Estimated by a model fitted to DFT

HoHg(110)/CsS(011) junction by surrogate r2SCAN+rVV10 (remark: this method failed a lab check: work of separation) → work per unit area to separate the interface into two free surfaces 1.2 J m⁻²
V2C(010)/MnPt(110) junction by surrogate r2SCAN+rVV10 → work per unit area to separate the interface into two free surfaces 3.9 J m⁻²
Hf2S(0001)/InF3(0001) junction by surrogate r2SCAN+rVV10 (remark: this method failed a lab check: work of separation) → work per unit area to separate the interface into two free surfaces 4 J m⁻²
MoP(10-11)/TiRe(110) junction by surrogate r2SCAN+rVV10 → work per unit area to separate the interface into two free surfaces 5 J m⁻²
I4/mcm V5Si3(101) on Pm-3m RuAl(100) by surrogate r2SCAN+rVV10 → work per unit area to separate the interface into two free surfaces 5.7 J m⁻²
P-3m1 TiSe2(0001) on P42/m PdS(101) by surrogate r2SCAN+rVV10 (remark: this method failed a lab check: work of separation) → work per unit area to separate the interface into two free surfaces 0.4 J m⁻²
YB2(10-11)/BaSnO3(110) junction by surrogate r2SCAN+rVV10 (remark: this method failed a lab check: work of separation) → work per unit area to separate the interface into two free surfaces 3.3 J m⁻²
Fe3Si(111)/TaSb2(001) junction by surrogate r2SCAN+rVV10 → work per unit area to separate the interface into two free surfaces 3.9 J m⁻²
RbLuS2(0001)/BeS(111)B junction by surrogate r2SCAN+rVV10 → work per unit area to separate the interface into two free surfaces 0.3 J m⁻²
V2B3(010)/SrHCl(001) junction by surrogate r2SCAN+rVV10 (remark: this method failed a lab check: work of separation) → work per unit area to separate the interface into two free surfaces 0.9 J m⁻²
Pm-3m TmTl(110) on P42/mnm MoO2(100) by surrogate r2SCAN+rVV10 → work per unit area to separate the interface into two free surfaces 2.4 J m⁻²
Mo(100)/SnSe(111) [Cmcm] junction by surrogate r2SCAN+rVV10 (remark: this method failed a lab check: work of separation) → work per unit area to separate the interface into two free surfaces 3.1 J m⁻²
CoF2(110)/HgI2(001) junction by surrogate r2SCAN+rVV10 → work per unit area to separate the interface into two free surfaces 0.2 J m⁻²
PdHg(110)/CoSi2(111) junction by surrogate r2SCAN+rVV10 → work per unit area to separate the interface into two free surfaces 2.2 J m⁻²
PdCoO2(0001)/YGe(010) junction by surrogate r2SCAN+rVV10 → work per unit area to separate the interface into two free surfaces 4.8 J m⁻²
RbLuO2(0001)/Ba2ZnBi2(011) junction by surrogate r2SCAN+rVV10 → work per unit area to separate the interface into two free surfaces 0.3 J m⁻²